## triclinic BiTaO$_4$, Ta antisite on the Bi site
ML-r2SCAN with HSE06 band edges results
remark: further charges may be stable
(+1/0) charge transition level above the VBM: 3.66 eV

## cadmium beryllium sulfide (CdBeS$_2$) [Cm, #8], S antisite on the Be site
ML-DFT-HSE06 results
remark: further charges may be stable
(+1/0) charge transition level above the VBM: 0.87 eV

## Sn$_2$(SeO$_3$)$_2$(SeO$_4$) [P2$_1$/c, #14], Re interstitial defect
ML-DD-RSH-CAM results
remark: further charges may be stable
(+1/0) charge transition level above the VBM: 4.18 eV

## lithium protactinium tin selenide (Li$_3$PaSn$_2$Se$_6$) [F-43m, #216], H substituting for Se
ML-r2SCAN+rVV10 with HSE06 band edges results
remark: further charges may be stable
(+1/0) charge transition level above the VBM: 0.52 eV

## francium potassium arsenide (FrK$_2$As) [P6$_3$cm, #185], Tb substituting for Fr
ML-r2SCAN with HSE06 band edges results
remark: further charges may be stable; 4f levels left out
(+1/0) charge transition level above the VBM: 0.73 eV

## scandium gallium oxide (Sc$_3$GaO$_6$) [Ia-3, #206], F substituting for O
ML-DD-RSH-CAM results
remark: further charges may be stable
(+1/0) charge transition level above the VBM: 5.67 eV

## barium titanium oxide (BaTi$_2$O$_5$) [Pnma, #62], N substituting for O
ML-r2SCAN with HSE06 band edges results
remark: further charges may be stable
(+1/0) charge transition level above the VBM: 1.55 eV

## potassium zirconium tin oxide (K$_2$ZrSn$_3$O$_9$) [P6$_3$/m, #176], Sn antisite on the Zr site
ML-r2SCAN with HSE06 band edges results
remark: further charges may be stable
(+1/0) charge transition level above the VBM: 0.77 eV

## HgRh2Se4 [Fd-3m], Br on Se's site
ML-r2SCAN with HSE06 band edges results
remark: further charges may be stable
(+1/0) charge transition level above the VBM: 0.95 eV

## indium gallium selenide (InGa$_3$Se$_5$) [I2$_1$2$_1$2$_1$, #24], In antisite on the Se site
ML-r2SCAN+rVV10 with HSE06 band edges results
remark: further charges may be stable
(+1/0) charge transition level above the VBM: 1.24 eV

## ordered Ge$_{0.125}$Si$_{0.875}$ [P-43m, #215], Al substituting for Ge
ML-DFT-HSE06 results
remark: further charges may be stable
(+1/0) charge transition level above the VBM: 0.01 eV

## strontium aluminum tantalum oxide (Sr$_4$AlTaO$_8$) [Cmmm, #65], Cl substituting for O
ML-r2SCAN with HSE06 band edges results
remark: further charges may be stable
(+1/0) charge transition level above the VBM: 4.47 eV